Task: estimate the ML-r²SCAN+rVV10 with HSE06 band edges result for hexagonal SrAg5(10-10) deposited on cubic CdS(100) (remark: this method failed a lab check).
Answer: Schottky barrier height for electrons 0.1 eV

Task: estimate the ML-r²SCAN+rVV10 with HSE06 band edges result for rhombohedral HgIn(11-20) deposited on orthorhombic KO(010) (remark: this method failed a lab check).
Answer: Schottky barrier height for electrons 2.5 eV

Q: What does ML-r²SCAN+rVV10 with HSE06 band edges give for kagome CoSn(10-10) deposited on rhombohedral Al4C3(0001) (remark: this method failed a lab check)?
A: The Schottky barrier height for electrons is 0.9 eV.

Task: estimate the ML-r²SCAN+rVV10 with HSE06 band edges result for cubic Cu3Au(100) deposited on half-Heusler LiAlSi(110) (remark: this method failed a lab check).
Answer: Schottky barrier height for electrons 0.2 eV

Task: estimate the ML-r²SCAN+rVV10 with HSE06 band edges result for δ-Ni2Si(101) deposited on monoclinic Rb2PaF7(20-1) (remark: this method failed a lab check).
Answer: Schottky barrier height for electrons 0.8 eV

Q: What does ML-r²SCAN+rVV10 with HSE06 band edges give for cubic ScPt(110) deposited on rhombohedral LaAlO3(01-12), lattice match 3 (remark: this method failed a lab check)?
A: The Schottky barrier height for electrons is 1.9 eV.

Q: What does ML-r²SCAN+rVV10 with HSE06 band edges give for Fm-3m Ir(100) on I4/mmm Ba2HfS4(110), fit 2 (remark: this method failed a lab check)?
A: The Schottky barrier height for electrons is -0.2 eV.

Task: estimate the ML-r²SCAN+rVV10 with HSE06 band edges result for cubic HfN(100) deposited on β-Lu2Si2O7(010), lattice match 3 (remark: this method failed a lab check).
Answer: Schottky barrier height for electrons 1.3 eV

Task: estimate the ML-r²SCAN+rVV10 with HSE06 band edges result for tetragonal Nb3B2(110) deposited on tetragonal Cu2CdGeSe4(001) (remark: this method failed a lab check).
Answer: Schottky barrier height for electrons 0.4 eV

Task: estimate the ML-r²SCAN+rVV10 with HSE06 band edges result for β-W(110) deposited on cubic TiCoSb(110) (remark: this method failed a lab check).
Answer: Schottky barrier height for electrons 0.6 eV

Q: What does ML-r²SCAN+rVV10 with HSE06 band edges give for α-Pt2Si(100) deposited on β-Lu2Si2O7(110) (remark: this method failed a lab check)?
A: The Schottky barrier height for electrons is 2.8 eV.

Task: estimate the ML-r²SCAN+rVV10 with HSE06 band edges result for fcc Cu(111) deposited on tetragonal ZnGeP2(110) (remark: this method failed a lab check).
Answer: Schottky barrier height for electrons 1.0 eV